A fitted model's guesses for known or invented materials:

GaSb (100)/GaAs (110), lattice match 3 / ML-r2SCAN+rVV10 with HSE06 band edges / VBO (GaSb − GaAs): 0.46 eV
GaS (0001)/LaSeF (0001) / ML-r2SCAN+rVV10 with HSE06 band edges / VBO (GaS − LaSeF): -1.45 eV
BaO (100)/CuInS2 (110) / ML-r2SCAN+rVV10 with HSE06 band edges / VBO (BaO − CuInS2): -0.91 eV
KTaO3 (110)/GaP (110) / ML-r2SCAN+rVV10 with HSE06 band edges / VBO (KTaO3 − GaP): -3.40 eV
InP (100)/Ca4P2O (001) / ML-r2SCAN+rVV10 with HSE06 band edges / VBO (InP − Ca4P2O): 0.19 eV
Ga2AsP (100) [zincblende (110)]/trigonal La2O3 (0001) / ML-r2SCAN+rVV10 with HSE06 band edges / VBO (Ga2AsP − La2O3): 2.71 eV
Fm-3m NaBr(100) on Fddd SrN6(011), fit 2 / ML-r2SCAN+rVV10 with HSE06 band edges / VBO (NaBr − SrN6): -0.03 eV
CaSO4 (010)/Ba4As2O (001), lattice match 2 / ML-r2SCAN+rVV10 with HSE06 band edges / VBO (CaSO4 − Ba4As2O): -5.18 eV